amorphous Si$_{28.7}$Ca$_{8.1}$O$_{58.8}$N$_{4.4}$; ML-DFT (r2SCAN) (remark: a learned potential made the glass); static dielectric constant ε$_0$ 6.21
amorphous Ge71Al17W12 oxide; ML-r2SCAN+rVV10 (remark: a learned potential made the glass); formation energy -1.99 eV atom⁻¹
FeNbVO$_6$ in Cm, no. 8, at 300 K; ML-r2SCAN+U; lattice thermal conductivity without isotope scattering 4.6 W/(m K)
ZnGaInGeN$_4$ in Pc, no. 7; ML-DFT (r2SCAN); enthalpy of formation -0.35 eV atom⁻¹
Ca$_4$Rh$_3$C$_5$ in C2/m, no. 12, neutral vacancy on the calcium sublattice (VCa), Ca-rich; ML-DFT (r2SCAN); defect formation energy 2.97 eV
HoBiSe$_3$ in P3$_2$, no. 145; ML-r2SCAN+rVV10; CBM effective mass 0.68 m0
amorphous iron-niobium-boron (74 at.% Fe, 14 at.% Nb and 12 at.% B); ML-DFT (r2SCAN) (remark: a learned potential made the glass); formation energy 0.09 eV atom⁻¹
SeS$_3$I$_4$O$_{22}$ in P2$_1$/c, no. 14; ML-r2SCAN+rVV10; compression modulus 29.2 GPa